Surrogate-model predictions

Task: estimate the ML-r2SCAN+rVV10 result for ScAlN2(110) [wurtzite (10-10)] on a GaPO4(10-12) substrate.
Answer: work of separation 2.06 J/m²

Task: estimate the ML-r2SCAN+rVV10 result for Sb2Te(0001) on a Sr2NBr(10-14) substrate (remark: this method failed a lab check: work of separation).
Answer: work of separation 0.5 J/m²

Q: What does ML-r2SCAN+rVV10 give for Ti8C5(01-12) on a Si(100) substrate (remark: this method failed a lab check: work of separation)?
A: The work of separation is 2.58 J/m².

Task: estimate the ML-r2SCAN+rVV10 result for Pm-3m VIr3(100) on P-6m2 MoP(0001).
Answer: work of separation 6.56 J/m²

Q: What does ML-r2SCAN+rVV10 give for ZrPtGe(001) on a Pd3Sn(110) substrate?
A: The work of separation is 3.3 J/m².

Task: estimate the ML-r2SCAN+rVV10 result for P4/mmm CuAu(001) on P63/mmc InSe(0001) (remark: this method failed a lab check: work of separation).
Answer: work of separation 1 J/m²

Task: estimate the ML-r2SCAN+rVV10 result for ZrB2(0001) on a Mg(0001) substrate.
Answer: work of separation 4.09 J/m²

Q: What does ML-r2SCAN+rVV10 give for Pm-3m TiRe(111) on P3221 SiO2(10-10) (remark: this method failed a lab check: work of separation)?
A: The work of separation is 3.41 J/m².

Task: estimate the ML-r2SCAN+rVV10 result for scheelite-structured HfGeO4(112) covered by La(001) (remark: this method failed a lab check: a work of adhesion's change between two substrates).
Answer: work of separation 2.82 J/m²

Task: estimate the ML-r2SCAN+rVV10 result for TaS2(0001) on a K2Te(110) substrate (remark: this method failed a lab check: work of separation).
Answer: work of separation 0.45 J/m²

Task: estimate the ML-r2SCAN+rVV10 result for VRh3(111) on a GaP(110) substrate (remark: this method failed a lab check: work of separation).
Answer: work of separation 2.94 J/m²

Q: What does ML-r2SCAN+rVV10 give for HfB12(100) on a FePt(001) substrate?
A: The work of separation is 5.48 J/m².

Q: What does ML-r2SCAN+rVV10 give for ruthenium diboride-structured OsB2(210) covered by Ca(001) (remark: this method has passed no lab check, and failed one on pairs that react)?
A: The work of separation is 2.44 J/m².

Task: estimate the ML-r2SCAN+rVV10 result for Cu2SnTe3(010) on a NiSi2(110) substrate.
Answer: work of separation 0.86 J/m²

Task: estimate the ML-r2SCAN+rVV10 result for P42/mnm TaO2(101) on R-3 ZnSnF6(01-12) (remark: this method failed a lab check: work of separation).
Answer: work of separation 1.42 J/m²

Task: estimate the ML-r2SCAN+rVV10 result for NdZn(111) on a PtSn2(111) substrate.
Answer: work of separation 2.12 J/m²

Q: What does ML-r2SCAN+rVV10 give for TaC(100) on a La2SiO5(010) substrate (remark: this method failed a lab check: work of separation)?
A: The work of separation is 1.08 J/m².

Q: What does ML-r2SCAN+rVV10 give for BaAg2(011) on a CoSi(110) substrate?
A: The work of separation is 1.87 J/m².

Q: What does ML-r2SCAN+rVV10 give for Zr2Ni(110) on an InSb(110) substrate (remark: this method failed a lab check: work of separation)?
A: The work of separation is 2.36 J/m².

Task: estimate the ML-r2SCAN+rVV10 result for TaNi2(110) on a NbRu(111) substrate.
Answer: work of separation 4.94 J/m²

Task: estimate the ML-r2SCAN+rVV10 result for hexagonal NbN(10-10) on a Hf(10-11) substrate.
Answer: work of separation 4.12 J/m²

Q: What does ML-r2SCAN+rVV10 give for Mo2GaC(0001) on an Ir(100) substrate?
A: The work of separation is 6.61 J/m².

Task: estimate the ML-r2SCAN+rVV10 result for P4/nmm CaHCl(001) on R-3 SbI3(10-11).
Answer: work of separation 0.18 J/m²

Task: estimate the ML-r2SCAN+rVV10 result for Nb5Si3(110) on a RuP2(010) substrate (remark: this method failed a lab check: work of separation).
Answer: work of separation 3.58 J/m²

Task: estimate the ML-r2SCAN+rVV10 result for HoTe(100) on a Ca2Sn(100) substrate (remark: this method failed a lab check: work of separation).
Answer: work of separation 0.83 J/m²

Q: What does ML-r2SCAN+rVV10 give for Fd-3m YIr2(100) on Fm-3m Pd(110)?
A: The work of separation is 4.34 J/m².

Q: What does ML-r2SCAN+rVV10 give for CdCl2(0001) on a Rb2Se(111) substrate?
A: The work of separation is 0.16 J/m².

Task: estimate the ML-r2SCAN+rVV10 result for fcc Co(110) on an YB12(110) substrate.
Answer: work of separation 4.66 J/m²

Q: What does ML-r2SCAN+rVV10 give for SnS(100) on a TiO2(101) (P4_2/mnm) substrate?
A: The work of separation is 0.36 J/m².

Task: estimate the ML-r2SCAN+rVV10 result for P42/mnm RuO2(100) on I41/amd LuVO4(100) (remark: this method failed a lab check: work of separation).
Answer: work of separation 0.68 J/m²

Task: estimate the ML-r2SCAN+rVV10 result for Ta(110) on a SnO(001) substrate (remark: this method failed a lab check: work of separation).
Answer: work of separation 1.52 J/m²

Task: estimate the ML-r2SCAN+rVV10 result for Ti2GaC(0001) on a Ti3InN(110) substrate.
Answer: work of separation 3.75 J/m²